Formula	Method	Remark	Predicted Eg (Tauc) [eV]
melt-quenched amorphous Si0.67In0.33OxNy (N/(N+O) = 0.24)	ML-r²SCAN with HSE06's shift	a learned potential made the glass; this method failed a lab check	3.73
amorphous Ge16As40Te22Se22	ML-r²SCAN with HSE06's shift	a learned potential made the glass; this method failed a lab check	0.93
amorphous Zn73Co27 oxynitride with 34% N	ML-r²SCAN with HSE06's shift	a learned potential made the glass; this method failed a lab check	2.33
melt-quenched amorphous B2O3-SiO2-Al2O3-SrO (29.9 mol% B2O3, 16.1 mol% Al2O3 and 7.3 mol% SrO, balance SiO2)	ML-r²SCAN with HSE06's shift	a learned potential made the glass; this method failed a lab check	7.20
melt-quenched amorphous Te74Sb17Si6S3	ML-r²SCAN with HSE06's shift	a learned potential made the glass; this method failed a lab check	0.61
melt-quenched amorphous TeO2-Bi2O3-ZrO2 (21.1 mol% ZrO2 and 11.1 mol% Bi2O3, balance TeO2)	ML-r²SCAN with HSE06's shift	a learned potential made the glass; this method failed a lab check	3.65
melt-quenched amorphous ZrO2/BaO-doped SiO2 (12 mol% ZrO2 and 10 mol% BaO)	ML-r²SCAN with HSE06's shift	a learned potential made the glass; this method failed a lab check	6.00
melt-quenched amorphous HfO2-La2O3-Bi2O3 (31 mol% La2O3 and 6.9 mol% Bi2O3, balance HfO2)	ML-r²SCAN with HSE06's shift	a learned potential made the glass; this method failed a lab check	4.30
melt-quenched amorphous SiO2-SrO-Na2O-Al2O3 (34.2 mol% SrO, 13.9 mol% Na2O and 12.7 mol% Al2O3, balance SiO2)	ML-r²SCAN with HSE06's shift	a learned potential made the glass; this method failed a lab check	5.43
amorphous Sn16Ga7Te77	ML-r²SCAN with HSE06's shift	a learned potential made the glass; this method failed a lab check	0.37
melt-quenched amorphous Si0.78Al0.22OxNy (N/(N+O) = 0.69)	ML-r²SCAN with HSE06's shift	a learned potential made the glass; this method failed a lab check	4.91
amorphous Mg67Ir20Ca13 oxynitride with 16% N	ML-r²SCAN with HSE06's shift	a learned potential made the glass; this method failed a lab check	3.45